Wherever a method is named below, the value is a machine-learned estimate of what it would give, not a calculation or measurement. Some random noise has been added.

Within the ML-r2SCAN approximation, the work of separation after relaxation for ReO3 (110) covered first with H at a dose of 9.3e14 cm^-2 and then with Ir (001) (remark: not checked against measurements) takes the value 0.1 J m-2.
System: a single In atom replacing Si at the interface of amorphous Sc0.8Y0.2O1.5 on Si (100) (remark: an idealized interface; a learned potential made the glass); functional: ML-r2SCAN; bulk-to-interface segregation energy: about -0.3 eV.
The table lists the ML-HSE06 pair binding energy for neutral defects (isolated defects minus complex) for a nearest-neighbor H_i–Ta_i pair in diamond-cubic Ge as 1.87 eV.
Going by ML-HSE06, the complex binding energy (neutral defects, energy cost of separating the pair) for the $\mathrm{Li_{Zn}}$-$\mathrm{Hf_{Zn}}$ associate in TeZn should be 2.6 eV.
With the ML-HSE06 functional, the E$_{bind}$ for neutral pair from neutral constituents (> 0 is attractive) for the complex formed by tungsten substituting for silicon and carbon substituting for silicon in zinc-blende GeSi (an ordered alloy) works out to 0.25 eV.
The ML-r2SCAN+rVV10 data give the relaxed separation work (lower of the values for leaving the impurity on the film or on the substrate) for a film of Mo (110) on Co-terminated CoSi (111) with F impurities at 4.0e14 cm⁻² at the interface (remark: this method has passed no lab check, and failed one on pairs that react) as about 2.72 J m-2.
At the ML-HSE06 level, the E_b for neutral pair from neutral constituents (positive means attraction) for a complex of interstitial Li and vanadium incorporated on the Ge sublattice in zinc blende SiGe (an ordered alloy) is 1.1 eV.
The ML-HSE06 value of the binding energy (positive if they attract) (between neutral defects) for a defect pair of nitrogen-site fluorine and manganese in an interstitial position in hexagonal BN is about 3.6 eV.
Note on substitutional Zr on the N site paired with a Ru interstitial (Zr_N–Ru_i) in sinoite (Si2N2O): binding energy Eb for neutral defects (isolated defects minus complex) with ML-HSE06 is 6.7 eV.
